Surrogate-model predictions

ML-estimated r2SCAN+rVV10 gives Sr₃Ti₂O₇(001) [I4/mmm] with a Ge(110) [Fd-3m] overlayer an interfacial work of separation of 0.77 J m⁻².
ML-estimated r2SCAN+rVV10 predicts that P2/c GdTaO4(001) on R-3m B(11-20) has an interfacial work of separation of 1.69 J m⁻².
ML-estimated r2SCAN+rVV10 predicts that P-3m1 Ag2F(10-10) on Pbcn CaB2O4(001) (remark: this method failed a lab check: work of separation) has an interfacial work of separation of 0.63 J m⁻².
ML-estimated r2SCAN+rVV10 predicts that Pd₄S(001) [P-42₁c] with a Ni₂Ge(100) [Pnma] overlayer has an interfacial work of separation of 3.64 J m⁻².
ML-estimated r2SCAN+rVV10 predicts that Ta(110) [Im-3m] with a Pt₂Si(101) [I4/mmm] overlayer has an interfacial work of separation of 4.1 J m⁻².
ML-estimated r2SCAN+rVV10 gives a Mg(0001) coating on WO₃(−101) (remark: this method failed a lab check: a work of adhesion's change between two substrates) an interfacial work of separation of 1.66 J m⁻².
ML-estimated r2SCAN+rVV10 predicts that Pm-3m TiIr3(100) on Cmcm YGe(111) has an interfacial work of separation of 3.78 J m⁻².
ML-estimated r2SCAN+rVV10 gives Hf₂Ge(211) [I4/mcm] with a Ni(110) [Fm-3m] overlayer an interfacial work of separation of 3.87 J m⁻².
ML-estimated r2SCAN+rVV10 predicts that Im-3m Mo(100) on P4/mcc NbTe4(100) has an interfacial work of separation of 2.63 J m⁻².
ML-estimated r2SCAN+rVV10 predicts that Co₂MnAl(100) [Fm-3m] with a MnGa(001) [P4/mmm] overlayer has an interfacial work of separation of 4.92 J m⁻².
ML-estimated r2SCAN+rVV10 gives Nb₄O₅(100) [P4₂/nmc] with a RhSi(110) [P2₁3] overlayer an interfacial work of separation of 3.77 J m⁻².
ML-estimated r2SCAN+rVV10 predicts that YScO₃(100) [Pnma] with a NbAu₂(11-20) [P6/mmm] overlayer (remark: this method failed a lab check: work of separation) has an interfacial work of separation of 1.72 J m⁻².
ML-estimated r2SCAN+rVV10 predicts that P-421c Pd4S(001) on 4H SiC(11-20) (remark: this method failed a lab check: work of separation) has an interfacial work of separation of 3.63 J m⁻².
ML-estimated r2SCAN+rVV10 predicts that HfO₂(010) [Pbca] with a Ge₂Sb₂Te₅(0001) [P-3m1] overlayer has an interfacial work of separation of 0.4 J m⁻².
ML-estimated r2SCAN+rVV10 predicts that I4/mcm Ta5Ge3(110) on P42/mnm IrO2(100) has an interfacial work of separation of 5 J m⁻².
ML-estimated r2SCAN+rVV10 predicts that Sr₂GeSe₄(100) [Ama2] with a LiGa(110) [Fd-3m] overlayer (remark: this method failed a lab check: work of separation) has an interfacial work of separation of 0.76 J m⁻².
ML-estimated r2SCAN+rVV10 predicts that Rh(100) [Fm-3m] with a LuRh₂(110) [Fd-3m] overlayer has an interfacial work of separation of 4.18 J m⁻².
ML-estimated r2SCAN+rVV10 predicts that Fm-3m TiC(100) on Fd-3m LaPt2(110) has an interfacial work of separation of 2.69 J m⁻².
ML-estimated r2SCAN+rVV10 gives BaCu₂O₂(001) [I4₁/amd] with a ZrSiS(001) [P4/nmm] overlayer (remark: this method failed a lab check: work of separation) an interfacial work of separation of 0.85 J m⁻².
ML-estimated r2SCAN+rVV10 gives CaMg₂Sb₂(0001) [P-3m1] with a CoGe₂(111) [Cmce] overlayer (remark: this method failed a lab check: work of separation) an interfacial work of separation of 0.97 J m⁻².
ML-estimated r2SCAN+rVV10 predicts that Pr₂O₂Se(01-11) [P-3m1] with a Ti₃AlN(110) [Pm-3m] overlayer (remark: this method failed a lab check: work of separation) has an interfacial work of separation of 2.2 J m⁻².
ML-estimated r2SCAN+rVV10 gives P63/mmc TaS2(0001) on Pbcn W2C(010) an interfacial work of separation of 2.3 J m⁻².
ML-estimated r2SCAN+rVV10 gives a Pd(001) coating on B-terminated ZrB₂(0001) (remark: this method has passed no lab check, and failed one on pairs that react) an interfacial work of separation of 4.77 J m⁻².
ML-estimated r2SCAN+rVV10 predicts that Ti₅Se₄(110) [I4/m] with a Pd(111) [Fm-3m] overlayer has an interfacial work of separation of 2.42 J m⁻².